Estimates for ideal, clean interfaces

Ta₂C(0001)/Hf₂N₂S(0001) / surrogate r2SCAN+rVV10 (remark: this method failed a lab check: work of separation) / work of separation 3.5 J/m²
PaAs(100)/NbB₂(0001) / surrogate r2SCAN+rVV10 / work of separation 3.4 J/m²
Cr₃Si(111)/Ta₂GaC(0001) / surrogate r2SCAN+rVV10 / work of separation 5.7 J/m²
Ni(111) coating on CaWO₄(001) / surrogate r2SCAN+rVV10 (remark: this method failed a lab check: a work of adhesion's change between two substrates) / work of separation 0.9 J/m²
R-3m MgB9N(0001) on Pnma K2SO4(100) / surrogate r2SCAN+rVV10 / work of separation 0.9 J/m²
V₃B₄(112)/TaB₂(101̄1) / surrogate r2SCAN+rVV10 / work of separation 3.5 J/m²
ErAs(100)/Pd₁₃Te₃(100) / surrogate r2SCAN+rVV10 / work of separation 2.2 J/m²
Cmcm ZrTe5(010) on Fm-3m CaF2(111) / surrogate r2SCAN+rVV10 (remark: this method failed a lab check: work of separation) / work of separation 0.2 J/m²
CuPd(110) on Ta2O5(111) (B-type pentoxide structure) / surrogate r2SCAN+rVV10 (remark: this method failed a lab check: a work of adhesion's change between two substrates) / work of separation 1.1 J/m²
LaRh₂(111)/Mg₂PN₃(100) / surrogate r2SCAN+rVV10 (remark: this method failed a lab check: work of separation) / work of separation 1.6 J/m²
PdAs₂(100)/AlB₂(101̄2) / surrogate r2SCAN+rVV10 / work of separation 2.1 J/m²
PtGe₂(010)/Ni₃P(100) / surrogate r2SCAN+rVV10 / work of separation 2.5 J/m²
Ge(111)/Mg₂Si(111) / surrogate r2SCAN+rVV10 / work of separation 1.3 J/m²
Fe₄N(111)/CaMgC₂O₆(101̄4) / surrogate r2SCAN+rVV10 (remark: this method failed a lab check: work of separation) / work of separation 0.8 J/m²
P63/mmc Zr2InN(0001) on Fm-3m Na2O(111) / surrogate r2SCAN+rVV10 (remark: this method failed a lab check: work of separation) / work of separation 0.6 J/m²
Fm-3m CoSi2(110) on Fd-3m YIr2(110) / surrogate r2SCAN+rVV10 / work of separation 4.5 J/m²